Predictions of a model fitted to DFT for possibly hypothetical materials

| Formula | Symmetry | System | Functional | Remark | Result |
|---|---|---|---|---|---|
| GaAlSe3 | Cmc21 | - | ML-r2SCAN+rVV10 | - | CBM effective mass 0.4 mₑ |
| (611)-oriented W<sub>4</sub>Ge<sub>3</sub> surface | I-43d | - | ML-DFT (r2SCAN) | - | surface energy σ 1.4 J/m2 |
| amorphous Si<sub>0.86</sub>Mg<sub>0.14</sub>O<sub>0.93</sub>N<sub>0.62</sub> | - | - | ML-r2SCAN+rVV10 | a learned potential made the glass | formation energy -2.1 eV atom⁻¹ |
| CrCuB2 | P63/mmc | (11-21) surface | ML-DFT (r2SCAN) | - | adsorption energy of H<sub>2</sub>O calculated with the r²SCAN functional -0.7 eV |